Approximate values: calculated results with some random noise added.

For an amorphous Ti0.50Si0.50 contact on Si (wide sample 10) with Se in place of the Si atom at site 8 in the film (adjacent to 5 Ti and 4 Si), the approximate HSE06 + spin-orbit coupling ΔE_seg (bulk reference) is -1.74 eV.
For a system consisting of As substituting for Si in atomic plane 2 of the interface between amorphous Ti0.50(Si,Ge)0.50 and Si0.5Ge0.5 (site 2, coordinated by 2 Ge and 2 Si, sample 3), the approximate r²SCAN (VASP, relaxed) ΔE_seg (bulk reference) is about -0.86 eV.
This section concerns Se for Ge in the film (site 33, with 5 Ti, 2 Ge and 1 Si as neighbours) at a contact of amorphous Ti0.50(Si,Ge)0.50 on Si0.5Ge0.5, wide sample 9, whose ΔE_seg (bulk reference) in approximate r²SCAN (VASP, relaxed) is about -2.1 eV.
The ΔE_seg (bulk reference) obtained with approximate r²SCAN (Ansatz, on VASP's structure, k points: 4, spin orbit: False) for Sn substituting for Si in atomic plane 3 of the interface between amorphous Ti0.50(Si,Ge)0.50 and Si0.5Ge0.5 (site 1, coordinated by 1 Ge and 3 Si, sample 13) is 0.4 eV.
Approximate r²SCAN (Ansatz, unrelaxed, k points: 4) ΔE_seg (bulk reference) for a-Ti0.50Si0.50/Si (contact sample 26, dopant: As_Si, plane 3, site 4, NN: 4 Si): -0.03 eV.
The approximate r²SCAN (VASP, relaxed) functional places the ΔE_seg (bulk reference) for As for Si in plane 5 (site 1, with 4 Si as neighbours) at a contact of amorphous Ti0.50Si0.50 on Si, sample 23 at about 0.00 eV.
The approximate r²SCAN (VASP, relaxed, force limit: 0.01) result for the ΔE_seg (bulk reference) of the Sb-for-Si substitution in layer 1 of wide a-Ti0.50Si0.50/Si interface sample 6 (site 5, NN: 1 Ti + 4 Si) is about -0.6 eV.
